Sn2La5Ge [Pbam, no. 55] by ML-PBEsol → B0 50.1 GPa
HgS2 [Pa-3, no. 205] by ML-r2SCAN+rVV10 → B0 63 GPa